Estimates, from a fitted model

Columns: ML-estimated formation energy [eV/at.]; ML-estimated rigidity modulus [GPa]; ML-estimated hardness [GPa]
NaInF4: -2.9 27 1.43
Te1.8Se0.2O5: -1.0 29 5.2
CuAs0.97Cl0.03O5.5H4: -1.1 22 2.77
Si6Br10O7: -1.9 7.4 1.90
RbYbF4 (P-6): -3.9 25 2.68
Fe6O13: -1.2 60 8.5
TaB12: -0.16 200 27.6
La0.92Nd0.08CoO2.992: -2.6 75 9.6
ordered Ga0.4In0.6: -0.03 11 0.71
Mg2Zr3O8: -3.6 77 9.6
Sb2FeO6: -1.6 80 8.6
Nd5Tl3Se7S2: -1.7 23 1.68
AgZnAsH12O10: -1.1 11 1.19
Rb2ZrBr6: -1.9 7.2 0.69
Tb5Al24: -0.33 44 3.82
FeAg2SnSe4: -0.31 15 1.53
KP2 (P21/c): -0.47 9 1.72
MoN3Sc: -1.0 63 8.8
TlPt3: -0.10 48 1.90
Rb2Al3H11: -0.23 8 1.58
Rb4NbIO8: -1.8 18 2.26
Ga3Pd: -0.41 41 4.19
Sc6Ge5: -0.9 54 5.9
CaMn3Ge3: -0.34 51 5.2